Crystal	Theory	Remark	Work of separation [J/m²]
bilayer NiTeSi3	ML-r2SCAN+rVV10	this method failed a lab check	0.385
bilayer MgGa2Se4	ML-r2SCAN+rVV10	this method failed a lab check	0.246
bilayer SbI3	ML-r2SCAN+rVV10	this method failed a lab check	0.192
bilayer TaTe4I	ML-r2SCAN+rVV10	this method failed a lab check	0.289
bilayer As2S2Se	ML-r2SCAN+rVV10	this method failed a lab check	0.298
bilayer LuCoSb2Te6	ML-r2SCAN+rVV10	this method failed a lab check	0.344
bilayer CaBr2(H2O)2	ML-r2SCAN+rVV10	this method failed a lab check	0.367
bilayer YLiP2Se6	ML-r2SCAN+rVV10	this method failed a lab check	0.229